Estimates, from a fitted model

For each compound: ML-estimated atomic volume [Å³]; ML-estimated CTE [10⁻⁶/K]; ML-estimated heat of formation [eV atom⁻¹]; ML-estimated volume modulus [GPa]; ML-estimated total thermal conductivity [W/m·K]
Ba9Zn4Ag2O14 17.9, 13.3, -2.34, 80, 1.07
Sr4.14CaBa0.86O6 17.1, 13.9, -3.06, 90, 2.24
MgCd2Sb2 (#164) 27, 19.5, -0.24, 43, 1.25
W3H9Br3Cl4O4 16.7, 26.1, -0.92, 13, 1.37
Li2Tb3Pb3Bi7S16 24, 15.8, -0.91, 49, 0.59
NaNiO2N4HSe2 15.9, 23.1, -0.23, 20, 1.61
Cs0.6Rb0.4SmO2 19.0, 13.2, -2.93, 80, 1.73
KCuSn3F11 15.3, 19.8, -2.47, 37, 1.05
DyMgRh 21, 13.4, -0.62, 80, 18.2
Zn4SiS6 19.8, 8.6, -0.99, 60, 2.48
Tb2Mn2S7 20, 12.0, -1.48, 69, 1.69
Ce3Zn2As6 23, 13.1, -1.05, 76, 1.64
Tb2S3O12 14.3, 10.8, -2.41, 52, 2.49
BiC9Br6O2 22, 24.9, -0.06, 11, 1.68
SbP2H18C6Br3 12.7, 29.6, -0.11, 10, 1.56
K2NaPrCl6 29, 32.3, -2.42, 20, 0.89
MnH2Ca2I2ClO2 21, 19.5, -1.91, 27, 1.38
Na4SC8Se6O10 18.6, 25.7, -0.95, 15, 1.68
BeCu2Pt 11.5, 13.2, -0.30, 180, 60
K2SeS4 (Pnma) 28, 33.6, -0.70, 16, 0.99
NbSe1.6Te0.4 23, 11.0, -0.86, 48, 3.03
HO3PSr 13.2, 18.0, -2.53, 54, 1.88
In6Si2PtO9 (#225) 13.9, 9.5, -2.04, 150, 2.98
CsGa2NaTe4 35, 25.9, -0.79, 18, 0.79
HfHgN2 14.4, 6.3, -0.80, 140, 7.8
Yb2CdO4 13.8, 7.4, -3.03, 140, 4.13
NaCdH4Cl3O2 15.4, 26.5, -1.30, 21, 1.01
La(RhSn)2 21, 12.5, -0.82, 100, 16.1
Sr7Si4H2O16 13.6, 11.8, -3.16, 80, 1.66
Yb2Te3O12 13.0, 7.7, -1.97, 100, 4.21
BaPdF4 17.6, 12.9, -2.86, 51, 1.88
V7Si3 13.3, 8.9, -0.52, 190, 10.0